Surrogate-model predictions

sinoite (Si₂N₂O), iron-on-silicon substitution complexed with a lithium-on-silicon substitution (FeSi–LiSi) / surrogate hybrid DFT (HSE06) (remark: shallow levels aren't counted) / transition level above valence band (+1/0) 0.47 eV
MgO (Fm-3m), K on Mg's site next to interstitial H / surrogate hybrid DFT (HSE06) (remark: shallow levels aren't counted) / transition level above valence band (0/-2) 5.41 eV
wurtzite ZnO (P63mc), Nb on Zn's site next to Y on Zn's site / ML-hybrid DFT (HSE06) (remark: shallow levels aren't counted) / transition level above valence band (+2/+1) 2.42 eV
4H-SiC, tellurium-on-silicon substitution complexed with a nitrogen interstitial defect (Te_Si–Nᵢ) / estimated hybrid DFT (HSE06) / binding energy (positive if they attract) (Fermi level at mid-gap) 0.93 eV